YbCuAs2 (P4/nmm)
functional: ML-DFT (r2SCAN)
spin polarization ratio at the Fermi energy (absolute value): 9.1 %

InRu2Sb (No. 38)
functional: ML-r²SCAN+rVV10
spin polarization ratio at the Fermi energy (absolute value): 1.6 %